Machine-learning estimates, not calculations

| formula | functional | remark | result |
|---|---|---|---|
| SrAg5(10-10) covered by W5Si3(101) | surrogate r2SCAN+rVV10 | - | ideal work of separation (W_sep) 2.3 J/m2 |
| Pd(111) on top of N-terminated ε-Fe2N-structured Ta2N(0001) | surrogate r2SCAN+rVV10 | this method has passed no lab check, and failed one on pairs that react | separation work 2.51 J/m2 |
| RbSmO2(0001) covered by Ca2Pt3O8(0001) | surrogate r2SCAN+rVV10 | - | ideal work of separation (W_sep) 1.05 J/m2 |
| SrH2(011) covered by Ti(0001) | surrogate r2SCAN+rVV10 | this method failed a lab check: work of separation | ideal work of separation (W_sep) 2 J/m2 |
| R3m GeTe(11-20) on Pnma YF3(010) | surrogate r2SCAN+rVV10 | - | ideal work of separation (W_sep) 0.26 J/m2 |
| Ti3AlN(110) covered by ScAl3(111) | surrogate r2SCAN+rVV10 | - | ideal work of separation (W_sep) 3.09 J/m2 |
| P63/mmc Ti3Al(10-10) on P-62m Pd2Si(10-10) | surrogate r2SCAN+rVV10 | - | ideal work of separation (W_sep) 3.88 J/m2 |
| P63/mmc RhTe(10-11) on Fm-3m MnS(100) | surrogate r2SCAN+rVV10 | this method failed a lab check: work of separation | ideal work of separation (W_sep) 1.06 J/m2 |
| Pt5Se4(001) covered by BaPd(010) | surrogate r2SCAN+rVV10 | - | ideal work of separation (W_sep) 1.49 J/m2 |
| InNbO4(010) covered by SrO2(001) | surrogate r2SCAN+rVV10 | - | ideal work of separation (W_sep) 0.96 J/m2 |
| I4/mcm CuAl2(110) on P63/mmc Mo2GaC(0001) | surrogate r2SCAN+rVV10 | - | ideal work of separation (W_sep) 4.2 J/m2 |
| ZrSi(010) covered by FePd(001) | surrogate r2SCAN+rVV10 | - | ideal work of separation (W_sep) 4.97 J/m2 |
| Cr(110) on NiSi2(111) (fluorite structure) | surrogate r2SCAN+rVV10 | this method has passed no lab check, and failed one on pairs that react | separation work 3.53 J/m2 |
| Cu2GeTe3(101) covered by Nb3Sn(111) | surrogate r2SCAN+rVV10 | - | ideal work of separation (W_sep) 3.1 J/m2 |
| KMgH3(110) covered by ScSb(100) | surrogate r2SCAN+rVV10 | this method failed a lab check: work of separation | ideal work of separation (W_sep) 0.97 J/m2 |
| Mo3Ge(110) covered by Ni3Si(100) | surrogate r2SCAN+rVV10 | - | ideal work of separation (W_sep) 5.07 J/m2 |